Crystal	Space group	System	Functional	Remark	Result
(10$\bar{1}$1)-oriented Lu$_5$Zr$_2$TiN$_8$ surface	No. 164	-	ML-RPBE	-	RPBE-calculated carbon adsorption energy ΔE_C* 2.69 eV
amorphous Zn57Fe26Si17 oxide	-	-	ML-r²SCAN with HSE06's shift	a learned potential made the glass; this method failed a lab check	estimated optical band gap E$_g$ from the Tauc plot 3.46 eV
Zr$_5$Ge$_2$	No. 25	-	ML-r²SCAN	-	estimated band gap 0.00 eV
Ba2BiMnS5	P-1	at 300 K	ML-r²SCAN	-	phonon thermal conductivity of the isotopically pure crystal 0.95 W/m·K
PuMgO3	Pnma	-	ML-r²SCAN+U	-	shear elastic modulus 77 GPa
TlHgRuCl6	C2	-	ML-HSE06	-	electronic contribution to the dielectric constant 4.13
Sr$_2$YTaO$_6$ (strontium yttrium tantalate)	No. 87	T = 300 K	ML-r²SCAN	-	phonon thermal conductivity of the isotopically pure crystal 2.26 W/m·K
rhombohedral B$_6$As(10$\bar{1}$1) on top of monoclinic BiVO$_4$(010)	-	-	ML-r²SCAN+rVV10 with HSE06 band edges	-	valence-band offset (B$_6$As minus BiVO$_4$) 1.22 eV
YSc$_7$W$_4$O$_{24}$	No. 13	-	ML-r²SCAN+rVV10	-	incompressibility 183 GPa
junction between KTa$_x$Sb$_{1-x}$O$_3$ (x = 0.75) and BaSnO$_3$, coherently strained to (001)-oriented SrTiO$_3$	-	-	an ML model of a dielectric-dependent hybrid with spin–orbit coupling	this method failed a lab check	valence-band offset (KTa$_{0.75}$Sb$_{0.25}$O$_3$ minus BaSnO$_3$) -0.04 eV
CoSi on InP(110)	-	-	ML-r²SCAN	-	energy per unit interface area 1.71 J/m2
Zn(0001) on top of corundum-structured In$_2$O$_3$(0001)	-	-	ML-r²SCAN+rVV10	this method failed a lab check	reversible work per unit area to separate the interface into two free surfaces 1.13 J/m2